Surrogate-model predictions

## WB2(0001)/YbIn(100) interface
ML-r2SCAN+rVV10 results
work of separation: 3.32 J/m²